Approximate values: calculated results with some random noise added.

Next is the Ge (001)/ZrGa2 interface (remark: this method failed its lab check), where approximate r2SCAN with HSE06 band edges puts the electron barrier height at 0.2 eV.
This section concerns Pt2Te3 on AlGaN2(0001) (remark: this method failed its lab check), whose electron barrier height in approximate r2SCAN with HSE06 band edges is 0.71 eV.
Checked the approximate r2SCAN with HSE06 band edges electron barrier height for the GaN (000-1)/Mo2S3 interface (remark: this method failed its lab check) and got about 1.8 eV.
Question: For the AuIn2 (111)/ML Bi2Se3 junction (remark: this method failed a lab check: a barrier's change between two contacts, against spectra), what is the electron barrier height in approximate r2SCAN+rVV10 with HSE06 band edges? Answer: about -0.8 eV.
The approximate r2SCAN with HSE06 band edges prediction for the electron barrier height of the SiGe (110)/AuGa interface (remark: this method failed its lab check) is 0.86 eV.
Property: electron barrier height; system: Ta on AlP(001) (remark: this method failed a lab check: a barrier's change between two contacts on one III–V crystal; this method failed a lab check: a barrier's change between two nitrides or other such compounds on Si or Ge); approximate r2SCAN with HSE06 band edges value: about 1.00 eV.
The electron barrier height for the Ga2AsSb (110)/ErGa2 interface (remark: this method failed its lab check; 4f levels left out), according to approximate r2SCAN with HSE06 band edges, is about -0.22 eV.
According to approximate r2SCAN+rVV10 with HSE06 band edges, the electron barrier height for I4/mcm Mo5Ge3(110) on Pnma Sn2S3(001) (remark: this method failed a lab check: a barrier's change between two metals on one substrate) equals 0.79 eV.
The value we adopt for the approximate r2SCAN with HSE06 band edges electron barrier height of the ZnO (0001)/HfRu interface (remark: this method failed its lab check) is -0.5 eV.
Entry for InSe (0001) (P-6m2) contacted by Al (110) (Fm-3m) (remark: this method failed a lab check: a barrier's change between two metals on one substrate): approximate r2SCAN+rVV10 with HSE06 band edges electron barrier height = -0.4 eV.
The table lists the approximate r2SCAN+rVV10 with HSE06 band edges electron barrier height for Cr (110) bonded to antifluorite-structured Li2O (111) as about 5.09 eV.
Checked the approximate r2SCAN+rVV10 with HSE06 band edges electron barrier height for ScF3 (100) (Pm-3m) contacted by YMg (100) (Pm-3m) (remark: this method failed a lab check: a barrier's change between two metals on one substrate) and got about 0.7 eV.
Modelling InSe (0001) (R3m) contacted by In (110) (I4/mmm) (remark: this method failed a lab check: a barrier's change between two metals on one substrate) with approximate r2SCAN+rVV10 with HSE06 band edges, one finds that the electron barrier height is about -0.4 eV.
In approximate r2SCAN+rVV10 with HSE06 band edges, the electron barrier height associated with SrMg2As2 (0001) (P-3m1) contacted by In (101) (I4/mmm) (remark: this method failed a lab check: a barrier's change between two metals on one substrate) is 1.27 eV.
For the InP (001)/NbPd3 interface (remark: this method failed its lab check), approximate r2SCAN with HSE06 band edges gives the electron barrier height as about 0.44 eV.
Approximate r2SCAN+rVV10 with HSE06 band edges electron barrier height for Bi4Ge3O12 (110) (I-43d) contacted by TaAs (103) (I41md) (remark: this method failed a lab check: a barrier's change between two metals on one substrate): 1.53 eV.
